Surrogate-model predictions

Compound & Functional & Remark & Work of separation W$_{sep}$ [J m-2] \\
\hline
La$_{2}$O$_{2}$S(0001)/YF$_{3}$(101) interface & surrogate r²SCAN+rVV10 & - & 0.89 \\
Pnnm CaBr2(010) on Fm-3m Na2Te(111) & surrogate r²SCAN+rVV10 & - & 0.21 \\
LaSF(001)/PbS(110) interface & surrogate r²SCAN+rVV10 & - & 0.61 \\
film of Sr(001) on Nb-terminated NbB$_{2}$(0001) (aluminium diboride structure) & surrogate r²SCAN+rVV10 & this method has passed no lab check, and failed one on pairs that react & 1.72 \\